Estimated by a model fitted to DFT

estimated r²SCAN+rVV10 predicts that Fm-3m LaTe(100) on P4/mmm FePt(101) has a work of separation of 2 J m-2.
estimated r²SCAN+rVV10 gives Fd-3m Ge(110) on F-43m BeS(110) a work of separation of 0.66 J m-2.
estimated r²SCAN+rVV10 predicts that lutetium (10-11) (P6_3/mmc) deposited on chromium monoboride (111) (Cmcm) has a work of separation of 3.84 J m-2.
estimated r²SCAN+rVV10 gives P6/mmm TaB2(10-12) on Pna21 ZnCl2(010) (remark: this method failed a lab check: work of separation) a work of separation of 1.72 J m-2.
estimated r²SCAN+rVV10 predicts that boron arsenide (110) (F-43m) deposited on germanium (111) (Fd-3m) has a work of separation of 1.65 J m-2.
estimated r²SCAN+rVV10 gives Nb5B6 (010) (Cmmm) deposited on cadmium fluoride (111) (Fm-3m) (remark: this method failed a lab check: work of separation) a work of separation of 2.17 J m-2.
estimated r²SCAN+rVV10 predicts that Bi2Te2S (0001) (R-3m) deposited on selenium (10-10) (P3_121) has a work of separation of 0.22 J m-2.
estimated r²SCAN+rVV10 gives Ti2AlN (0001) (P6_3/mmc) deposited on ZrNi3 (0001) (P6_3/mmc) a work of separation of 4.68 J m-2.
estimated r²SCAN+rVV10 gives magnesium (10-10) (P6_3/mmc) deposited on MgPd (100) (Pm-3m) a work of separation of 3.02 J m-2.
estimated r²SCAN+rVV10 predicts that iron (110) on a tetragonal zirconia-structured zirconia (001) substrate (remark: this method failed a lab check: a work of adhesion's change between two substrates) has a work of separation of 1.82 J m-2.
estimated r²SCAN+rVV10 predicts that CuAu (101) on an α-silicon nitride-structured silicon nitride (10−10) substrate (remark: this method failed its lab check) has a work of separation of 1.88 J m-2.
estimated r²SCAN+rVV10 gives Mg(0001) on B-ended ZrB2(0001) (aluminium diboride structure) (remark: this method has passed no lab check, and failed one on pairs that react) a work of separation of 4.01 J m-2.